Estimates for ideal, clean interfaces

Formula	Method	Remark	Interfacial work of separation [J m-2]
Ni3P(110)/LaOCl(001)	ML-predicted r²SCAN+rVV10	this method failed a lab check: work of separation	0.49
Ir(110)/Cu3Al(001)	ML-predicted r²SCAN+rVV10	-	4.4